- Ca3MgO4 in Cmmm, interstitial H, in the growth that favours it most: ML-r2SCAN with HSE06 band edges (remark: further charges may be stable) formation energy with Fermi level in mid gap 1.40 eV
- amorphous La60Hf29N11 oxide: ML-r2SCAN+rVV10 (remark: a learned potential made the glass) formation energy -3.62 eV/atom
- Na4Sc14Se21 in C2/m: ML-r²SCAN bulk modulus 51.3 GPa
- magnesium silver oxide (Mg5AgO6) in C2/m, monoclinic, (111) face, from the bulk band edges: ML-HSE06 ionization energy 5.36 eV
- SrCa2Sb6O18 (100) in P42/mnm, tetragonal, from the bulk band edges: ML-r2SCAN+rVV10 ionization energy 7.90 eV
- Zr4CN3 in P-3m1, (01-11) surface: ML-r²SCAN surface energy 2.09 J/m²
- BaCoIO6 in P312, trigonal: ML-r²SCAN electronic permittivity by r2SCAN 4.03
- LaGaO3(100)–Sb(0001) interface: ML-r2SCAN+rVV10 with HSE06 band edges electron barrier 2.23 eV